Output of a DFT surrogate for possibly hypothetical materials (not simulated directly).

* Ba2Cu3MgF14 in P-1: ML-DD-RSH-CAM with spin-orbit coupling predicted band gap 3.53 eV
* melt-quenched amorphous Ge25S53Te22: an ML model of a learned potential density 3.31 g/cm³